Estimates, from a fitted model

For each compound: ML-estimated Debye temperature θ_D [kelvin]; ML-estimated thermal conductivity k [W/(m K)]; ML-estimated volume per atom [Å^3]; ML-estimated highest Γ-point phonon frequency [cm⁻¹]; ML-estimated bulk modulus B [GPa]
Ta6Te3Rh9Mo is 240 3.9 16.40 260 190
Hf3Ta6Sn12Os is 250 7.0 20.5 230 130
SnTeBaSe is 170 0.70 34.0 170 32
Dy2Ni2In0.2Ga0.8 is 270 16 19.00 240 90
La6ZnSe2 is 190 4.0 30.4 160 49
SrMg2WN4 is 420 4.7 14.48 930 100
Ca2Mn6Ge4C3 is 400 4.8 14.13 640 100
CoSr is 160 5.4 31.0 280 24
SbAsTeSe2 (#160) is 190 0.77 26.7 210 41
Ho2Ga8Rh is 310 29 18.12 260 90
Zr3In2 is 260 4.6 22.5 240 100
Yb5Mg41 is 340 34 24.8 290 36
TaFe2Cu4Re2O13 is 330 1.6 12.07 840 110
NdNiB3 is 560 22 11.33 850 160
SmMo2Si2C is 410 15 15.61 600 170
Dy0.743Fe1.16Cr2.84Sb12 is 280 1.5 23.0 250 80